{"compound": "amorphous Si66Ga34 oxynitride with 13% N", "method": "ML-r²SCAN+rVV10", "remark": "a learned potential made the glass", "formation energy relative to the pure elements [eV per atom]": -2.38}
{"compound": "amorphous La67Hf18Ge9Zr6 oxide", "method": "ML-r²SCAN+rVV10", "remark": "a learned potential made the glass", "formation energy relative to the pure elements [eV per atom]": -3.58}
{"compound": "amorphous Si0.67La0.33O1.159N0.451", "method": "ML-r²SCAN+rVV10", "remark": "a learned potential made the glass", "formation energy relative to the pure elements [eV per atom]": -2.70}
{"compound": "amorphous Ni49Y27B24 (at.%)", "method": "ML-r²SCAN", "remark": "a learned potential made the glass", "formation energy relative to the pure elements [eV per atom]": -0.33}
{"compound": "amorphous In43Se43S14 (at.%)", "method": "ML-r²SCAN+rVV10", "remark": "a learned potential made the glass", "formation energy relative to the pure elements [eV per atom]": -0.58}
{"compound": "amorphous (GeO2)0.523(Na2O)0.248(La2O3)0.094(CaO)0.134", "method": "ML-r²SCAN+rVV10", "remark": "a learned potential made the glass", "formation energy relative to the pure elements [eV per atom]": -2.36}
{"compound": "amorphous Fe59Co21Nb6P14 (at.%)", "method": "ML-r²SCAN", "remark": "a learned potential made the glass", "formation energy relative to the pure elements [eV per atom]": -0.08}
{"compound": "amorphous Si0.79B0.13Ca0.08O0.49N0.91", "method": "ML-r²SCAN+rVV10", "remark": "a learned potential made the glass", "formation energy relative to the pure elements [eV per atom]": -1.66}
{"compound": "amorphous (SnO2)0.571(In2O3)0.186(SiO2)0.186(Al2O3)0.056", "method": "ML-r²SCAN+rVV10", "remark": "a learned potential made the glass", "formation energy relative to the pure elements [eV per atom]": -2.05}
{"compound": "amorphous (ZnO)0.549(MgO)0.309(Ga2O3)0.086(Al2O3)0.057", "method": "ML-r²SCAN+rVV10", "remark": "a learned potential made the glass", "formation energy relative to the pure elements [eV per atom]": -2.15}
{"compound": "non-crystalline Bi–Zr–Y–O (14.2 at.% Bi, 13.4 at.% Zr, 9.7 at.% Y and 62.7 at.% O)", "method": "ML-r²SCAN+rVV10", "remark": "a learned potential made the glass", "formation energy relative to the pure elements [eV per atom]": -2.89}
{"compound": "amorphous Al42Si40Fe18 oxide", "method": "ML-r²SCAN+rVV10", "remark": "a learned potential made the glass", "formation energy relative to the pure elements [eV per atom]": -2.92}